formula	space group	case	functional	remark	result
tetragonal Ca₂HfTiN₄	P4mm, #99	-	ML-r²SCAN	-	hole polaron effective mass 0.93 m0
monoclinic InAg₄₉TePbS₂₇	P2₁, #4	-	ML-r2SCAN+rVV10	-	minimum lattice thermal conductivity κ_min 0.448 W/(m K)
tetragonal Mn₄HfCo₅	P4/mmm, #123	-	ML-r²SCAN	-	interband ε2 at 3 eV 22.4
triclinic CuAl₃Se₅	P1, #1	-	ML-HSE	-	electronic polarizability volume 31.2 Å³ per formula unit
orthorhombic HoPt₂Si	Pnma, #62	-	ML-r²SCAN	-	bulk resistivity times mean free path along the axis where the product is largest 35.6 ×10⁻¹⁶ Ω m²
triclinic YOH(212)	P1̄, #2	from the bulk band edges	ML-r²SCAN	-	electron affinity 1.76 eV
Y3RuBi	P63/mmc	-	ML-r2SCAN+rVV10	-	ρλ along the most favorable axis 21.6 ×10⁻¹⁶ Ω m²
tetragonal Ca₂H₂Te	I4/mmm, #139	-	ML-HSE	-	estimated minimum direct band gap with spin-orbit coupling 2.48 eV
monoclinic ordered Mg₀.₈Cd₀.₂O	C2/m, #12	-	ML-r²SCAN	-	energy of cohesion 4.79 eV per atom
orthorhombic Co₅Ga₃Ge₂	Cmcm, #63	-	ML-r²SCAN	-	electronic DOS at the Fermi energy 0.529 per eV per atom
HfMnSb2	P-3m1	-	ML-r²SCAN	-	maximum Drude plasma frequency 4.53 eV
Tb4SbCd	F-43m	-	ML-r²SCAN	-	interband ε2 at 1.25 eV 27.1
Sr4Mg3Cd8Ga6	P-62m	-	ML-r²SCAN	-	bulk modulus 46 GPa
triclinic NiGe₂O₅	P1, #1	at a temperature of 300 K	ML-r2SCAN+U	-	phonon frequency below which 90% of the heat is carried 172 cm^-1
trigonal CaPdTeO₆	P312, #149	-	ML-HSE	-	refractive index (RI) 2.09
amorphous Li₀.₄Ga₀.₃₇In₀.₂₃O₁.₁	-	-	ML-r2SCAN with HSE06's shift	a learned potential made the glass; this method failed a lab check	real part of the refractive index at 633 nm 1.896